single-layer arsenene in contact with IrO$_{2}$(110) by ML-r2SCAN+rVV10 -> work of adhesion W$_{adh}$ for rigid separation 2.10 J/m²
single-layer GaSe in contact with PtTe$_{2}$ by ML-r2SCAN+rVV10 -> work of adhesion W$_{adh}$ for rigid separation 0.24 J/m²
single-layer ZrS$_{3}$ in contact with ZrSiTe by ML-r2SCAN+rVV10 -> work of adhesion W$_{adh}$ for rigid separation 0.28 J/m²
monolayer SnS2 on Pb(110) by ML-r2SCAN+rVV10 -> work of adhesion W$_{adh}$ for rigid separation 0.53 J/m²
monolayer SnSe2 on TiSe2 by ML-r2SCAN+rVV10 -> work of adhesion W$_{adh}$ for rigid separation 0.24 J/m²
single-layer MoSSe (Se side down) in contact with VSe$_{2}$ by ML-r2SCAN+rVV10 -> work of adhesion W$_{adh}$ for rigid separation 0.32 J/m²
monolayer PbI2 on Pb(100) by ML-r2SCAN+rVV10 -> work of adhesion W$_{adh}$ for rigid separation 0.22 J/m²
single-layer α-In$_{2}$Se$_{3}$ (octahedral In down) in contact with Sn(101) by ML-r2SCAN+rVV10 -> work of adhesion W$_{adh}$ for rigid separation 0.48 J/m²